Estimated by a model fitted to DFT

{"formula": "tetragonal Ga2AsP(001) [zincblende (100)]/cubic perovskite KMgH3(100) interface", "xc": "ML-r2SCAN+rVV10", "work of separation [J m⁻²]": 0.92}
{"formula": "cubic V3Sn(100)/γ-Sr2GeSe4(010) interface", "xc": "ML-r2SCAN+rVV10", "remark": "this method failed a lab check: work of separation", "work of separation [J m⁻²]": 1.6}
{"formula": "cubic TiN(100)/orthorhombic FeAl3Si2(001) interface", "xc": "ML-r2SCAN+rVV10", "work of separation [J m⁻²]": 2.14}
{"formula": "Im-3m V(110) on R-3m CdCl2(0001)", "xc": "ML-r2SCAN+rVV10", "remark": "this method failed a lab check: work of separation", "work of separation [J m⁻²]": 1.82}
{"formula": "P63/mmc WS2(0001) on P63/mmc YSF(0001)", "xc": "ML-r2SCAN+rVV10", "work of separation [J m⁻²]": 0.21}
{"formula": "hexagonal MoN(10-10)/NaCl-type KH(100) interface", "xc": "ML-r2SCAN+rVV10", "remark": "this method failed a lab check: work of separation", "work of separation [J m⁻²]": 1.01}
{"formula": "hexagonal V2AlC(0001)/tetragonal MnAl(201) interface", "xc": "ML-r2SCAN+rVV10", "work of separation [J m⁻²]": 4.38}
{"formula": "P-6m2 TaN(10-10) on I4/mcm Ta2B(001)", "xc": "ML-r2SCAN+rVV10", "work of separation [J m⁻²]": 4.23}
{"formula": "hexagonal V2AlC(10-10)/hexagonal AuSn(10-11) interface", "xc": "ML-r2SCAN+rVV10", "work of separation [J m⁻²]": 1.66}
{"formula": "orthorhombic IrGe(101)/face-centered cubic Au(110) interface", "xc": "ML-r2SCAN+rVV10", "work of separation [J m⁻²]": 2.4}
{"formula": "P63/mmc Zn(0001) on Pm-3m ErMg(100)", "xc": "ML-r2SCAN+rVV10", "work of separation [J m⁻²]": 2.33}
{"formula": "Pm-3m ScAl3(110) on Pm-3m HoTl(100)", "xc": "ML-r2SCAN+rVV10", "work of separation [J m⁻²]": 2.44}
{"formula": "monoclinic Ni3Sn4(001)/orthorhombic AuSn4(010) interface", "xc": "ML-r2SCAN+rVV10", "work of separation [J m⁻²]": 1.21}
{"formula": "Ir(001)/Mg-ended MgB2(0001) (aluminium diboride structure)", "xc": "ML-r2SCAN+rVV10", "remark": "this method has passed no lab check, and failed one on pairs that react", "work of separation [J m⁻²]": 4.55}
{"formula": "orthorhombic VB(001)/C49 ZrSi2(021) interface", "xc": "ML-r2SCAN+rVV10", "work of separation [J m⁻²]": 3.77}
{"formula": "I4/mmm Pt2Si(100) on P-4m2 InGaP2(001) [zincblende (100)]", "xc": "ML-r2SCAN+rVV10", "remark": "this method failed a lab check: work of separation", "work of separation [J m⁻²]": 1.65}